Values estimated by a neural network for possibly hypothetical materials

Compound & Symmetry & Functional & Remark & Top optical phonon [cm-1] \\
\hline
Ca$_{7}$GeN$_{6}$ & Ibam & ML-r²SCAN & without LO-TO splitting & 673 \\
CaFeOTe & Cmc2$_{1}$ & ML-r²SCAN & without LO-TO splitting & 545 \\
CaMg$_{2}$Al$_{2}$N$_{4}$ & Cm & ML-r2SCANh & without LO-TO splitting & 801 \\
Ra4LaAmSb2O12 & Pmn21 & ML-r2SCAN0 & without LO-TO splitting & 747 \\